Machine-learned estimates follow: all values approximate what the named method would give, and none is a calculation or measurement. Some random noise has been added.

If you need the bulk-to-interface segregation energy for N at an interstitial site at the interface of ErS on Si(111) (remark: an idealized interface), surrogate r2SCAN gives -1.90 eV.
Using surrogate r2SCAN, we find that the segregation energy (final minus initial energy as the dopant leaves the semiconductor interior for the best interface site) for the Sn-on-Si substitution at the buried interface of Nb-covered SiGe(110) (remark: an idealized interface) is -0.3 eV.
Surrogate r2SCAN | Mg occupying one Si site in the interfacial region of ReSi (relaxed from COD 4124670)/SiGe(001) (remark: an idealized interface) | interface segregation energy (referenced to the dopant inside the semiconductor, negative if the best interface site attracts it) | about -1.9 eV
For the interface segregation energy (lowest-energy interface site minus semiconductor bulk site) for the amorphous Y0.8Sr0.2O1.4/Si(001) heterointerface hosting a substitutional B atom (remark: an idealized interface; a learned potential made the glass), the surrogate r2SCAN value is -0.7 eV.
The surrogate r2SCAN data give the segregation energy (final minus initial energy as the dopant leaves the semiconductor interior for the best interface site) for one Mg atom in place of a host Si atom where VRh meets Si(001) (remark: an idealized interface) as about -2.83 eV.
Note on an interstitial F atom at the buried interface of Sb-covered SiGe(001) (remark: an idealized interface): solute segregation energy (energy with the dopant at its preferred interface site less that with it in the semiconductor) with surrogate r2SCAN is about -1.1 eV.
Density functional theory with surrogate r2SCAN puts the interface segregation energy (lowest-energy interface site minus semiconductor bulk site) for the Nb3Ir/Si(111) heterointerface hosting substitutional B on the Si site (remark: an idealized interface) at -1.0 eV.
We report the surrogate r2SCAN segregation energy (energy change on moving the dopant from inside the semiconductor to its most stable interface site) for Sb occupying one Si site at the interface of Zr5Te4 on Si(001) (remark: an idealized interface) as about -1.5 eV.
Density functional theory with surrogate r2SCAN puts the interfacial segregation energy for a single Te atom replacing Ge at the junction of Cd and Ge(001) (remark: an idealized interface) at -2.45 eV.
[surrogate r2SCAN] The energy of segregation (dopant at the optimal interface site minus dopant in the semiconductor) for the YGa6 (relaxed from COD 1523759)/SiGe(001) interface with a single C interstitial (remark: an idealized interface) is -2.25 eV.
The segregation energy that surrogate r2SCAN assigns to a single Fe interstitial at an interface site in the Sn/Ge(001) stack (remark: an idealized interface) is -2.3 eV.
Our surrogate r2SCAN estimate of the dopant segregation energy for the YSi/Ge(001) heterointerface hosting the O interstitial (remark: an idealized interface) is -2.39 eV.
